Machine-learning estimates, not calculations

Pm-3m YAg(111) on P4/mbm Mo3B2(100) by ML-predicted r2SCAN+rVV10 → ideal work of separation (W_sep) 3.2 J/m2
cubic LaRu₂(110)/tetragonal Hf₅Te₄(100) junction by ML-predicted r2SCAN+rVV10 → ideal work of separation (W_sep) 2.2 J/m2